Task: estimate the ML-hybrid DFT (HSE06) result for Sc2B2S (space group #187).
Answer: estimated bandgap 0.00 eV

Task: estimate the ML-r²SCAN+rVV10 result for the cesium silver tin bromide CsAgSnBr6 (space group #149).
Answer: effective mass of a hole (m*h) 11.0 m₀

Q: What does ML-DFT (r2SCAN) give for the a-SiO2/a-HfO2 heterostructure with a ternary oxide interlayer of 50 cation% W and 50 cation% Yb (remark: a learned potential made the glass; this method failed a lab check; the HfO2 is largely crystalline)?
A: The threshold voltage shift is -0.102 V.

Q: What does an ML model of a dielectric-dependent hybrid with spin–orbit coupling give for the interface of BaTi0.5Zr0.5O3 with PbSnO3, pseudomorphic on LaScO3(001) (remark: this method failed a lab check)?
A: The VBO (BaZr0.5Ti0.5O3 − PbSnO3) is -0.57 eV.